Approximate values: calculated results with some random noise added.

Evaluating the charge-state transition level (1-/2-) referenced to the VBM for an aluminum–carbon defect pair (AlSi–CSi) in beta-silicon nitride (P6_3/m) with approximate r²SCAN gives 3.5 eV.
The activation barrier for migration along the (0 1 0) plane (upper bound) that approximate r²SCAN assigns to diffusion of interstitial tungsten in ordered ferroelectric Hf0.5Zr0.5O2 (q = +6) (remark: r2SCAN's barrier changed by -1.08 eV from the smaller supercell to the larger, so it may not be converged in the cell's size; In r2SCAN a form with the displaced host atom further from the guest, or the host further rearranged, lies up to 0.8 eV below the lowest compact form; The r2SCAN search in 96 sites also met a path whose top is at only about 2.0 eV) is about 2.57 eV.
Within approximate r²SCAN, the impurity segregation energy (interface minus bulk GaSb) for Al replacing Ga at the interface between InAs and the GaSb(001) substrate (1.33 × 10¹⁴ atoms per square centimeter) comes to about -0.01 eV.
The entry for a silicon–tin defect pair (SiGa–SnGa) in GaN (gallium nitride) records the approximate HSE06 pair binding energy (Fermi level at the valence band maximum, isolated defects minus complex) as about -0.80 eV.
As for a nitrogen substitutional on oxygen (NO) in quartz-type germanium dioxide, the charge-state transition level (0/1-) referenced to the VBM with approximate PBE0 comes out at about 3.68 eV.
Evaluating the VBO (Cu2HgGeS4 relative to AlAs) for tetragonal Cu2HgGeS4(001) deposited on cubic AlAs(100) with approximate r²SCAN+rVV10 with HSE06 band edges gives -0.9 eV.
The VBO (Mo0.5W0.5Te2 relative to WTeS) that approximate r²SCAN+rVV10 with HSE06 band edges assigns to the 2D heterostructure WTeS/MoxW1−xTe2 (x = 0.5) (remark: this method failed a lab check: barrier for holes) is 0.94 eV.
In the case of vacancy-mediated gold diffusion on the platinum sublattice in Pt (platinum), the E_form(vacancy) from approximate r²SCAN is about 0.6 eV.
